Task: estimate the ML-r2SCAN result for an Ag12In7Ge4Se(010) slab (P21/c, #14).
Answer: adsorption energy of H by r2SCAN 0.05 eV

Q: What does ML-r2SCAN give for the (001) surface of NiBBi (P4/nmm)?
A: The adsorption energy of F by r2SCAN is 0.30 eV.

Task: estimate the ML-BEEF-vdW, on RPBE's structures result for a CuNi6Fe(10-12) slab (P-6m2, #187).
Answer: adsorption energy of S by BEEF-vdW -2.01 eV

Task: estimate the ML-RPBE result for a GaPb4Te5(001) slab (I4/mmm, #139).
Answer: adsorption energy of OH by RPBE 0.87 eV

Task: estimate the ML model of the study of adsorption in HSE06+D4 (starting from r2SCAN+rVV10's structures) result for a Ni2NdGe2(103) slab (I4/mmm, #139).
Answer: adsorption energy of CO by HSE06+D4 -1.54 eV

Q: What does ML-RPBE give for the (0001) surface of Ag5Si3 (P63/mcm)?
A: The adsorption energy of H by RPBE is 0.14 eV.

Q: What does ML-RPBE give for an AlCaSi(0001) slab (P63/mmc, #194)?
A: The adsorption energy of H by RPBE is -0.50 eV.

Q: What does an ML model of the study of adsorption in HSE06 (starting from r2SCAN+rVV10's structures) give for a ScPdLaTe3(011) slab (P21/m, #11)?
A: The adsorption energy of O by HSE06 is -0.07 eV.

Task: estimate the ML-BEEF-vdW, on RPBE's structures result for a Pd2Pr2Si(100) slab (P4/mbm, #127).
Answer: adsorption energy of H by BEEF-vdW -0.44 eV

Q: What does ML-RPBE give for a Hf3PSe3(310) slab (I4132, #214)?
A: The adsorption energy of H by RPBE is -0.17 eV.

Q: What does ML-r2SCAN give for a Sn3Ni2TaO6(001) slab (P21/m, #11)?
A: The adsorption energy of CH3 by r2SCAN is 0.60 eV.

Q: What does an ML model of the study of adsorption in HSE06+D4 (starting from r2SCAN's structures) give for the (10-11) surface of Ca2V3Ga3Sb6 (P63mc)?
A: The adsorption energy of S by HSE06+D4 is -1.78 eV.

Task: estimate the ML model of the study of adsorption in HSE06 (starting from r2SCAN's structures) result for a TiIn2Ca8(201) slab (C2/m, #12).
Answer: adsorption energy of O by HSE06 -2.89 eV

Task: estimate the ML-BEEF-vdW, on RPBE's structures result for a Cu3La(10-10) slab (P63/mmc, #194).
Answer: adsorption energy of COOH by BEEF-vdW -1.55 eV

Q: What does ML-RPBE give for the (010) surface of MoAlSi (Cmcm)?
A: The adsorption energy of H by RPBE is -0.19 eV.

Task: estimate the ML-r2SCAN result for a LiZnPO4·H2O(010) slab (Pna21, #33).
Answer: adsorption energy of O by r2SCAN 3.24 eV

Task: estimate the ML-RPBE result for an Ag5Pd3(10-11) slab (R-3m, #166).
Answer: adsorption energy of O by RPBE 1.83 eV

Q: What does ML-BEEF-vdW, on RPBE's structures give for a ZnLi2Fe(110) slab (Fm-3m, #225)?
A: The adsorption energy of CO by BEEF-vdW is -1.49 eV.

Task: estimate the ML model of the study of adsorption in HSE06 (starting from r2SCAN's structures) result for an AgZn2Sc3Y9(010) slab (Cc, #9).
Answer: adsorption energy of CH3 by HSE06 -0.39 eV

Q: What does ML-r2SCAN give for a ZrHf3N(210) slab (Pm, #6)?
A: The adsorption energy of H by r2SCAN is -1.40 eV.

Q: What does ML-RPBE give for the (0001) surface of SZr3N2 (P63/mmc)?
A: The adsorption energy of N by RPBE is -1.46 eV.

Q: What does an ML model of the study of adsorption in HSE06 (starting from r2SCAN's structures) give for a CrHfP(011) slab (Pnma, #62)?
A: The adsorption energy of N by HSE06 is -2.13 eV.

Task: estimate the ML-r2SCAN result for an AlSr2La2(001) slab (Immm, #71).
Answer: adsorption energy of H by r2SCAN -0.83 eV

Task: estimate the ML model of the study of adsorption in HSE06 (starting from r2SCAN's structures) result for the (010) surface of Mg3Ta2TeO10 (P21/c).
Answer: adsorption energy of OH by HSE06 1.32 eV

Q: What does ML-RPBE give for a RuZnMg2O6(0001) slab (R3, #146)?
A: The adsorption energy of CO by RPBE is -0.37 eV.

Task: estimate the ML-RPBE result for an In4Cu4Pr3(011) slab (Immm, #71).
Answer: adsorption energy of N by RPBE -0.34 eV

Task: estimate the ML-RPBE result for the (001) surface of CsPd15B2S2 (C2).
Answer: adsorption energy of H by RPBE -0.05 eV

Q: What does ML-RPBE give for an InAu(110) slab (P4132, #213)?
A: The adsorption energy of N by RPBE is 1.91 eV.

Q: What does ML-RPBE give for the (110) surface of TaRu3 (Imm2)?
A: The adsorption energy of N by RPBE is -1.18 eV.

Q: What does ML-RPBE give for the (0001) surface of Mn2Ni4Ir5 (R32)?
A: The adsorption energy of H by RPBE is -0.45 eV.

Task: estimate the ML-RPBE result for a Sn3Pt2(10-10) slab (P63/mmc, #194).
Answer: adsorption energy of H by RPBE 0.03 eV

Q: What does ML-RPBE give for a PdNiSi2(111) slab (Fm-3m, #225)?
A: The adsorption energy of OH by RPBE is -0.49 eV.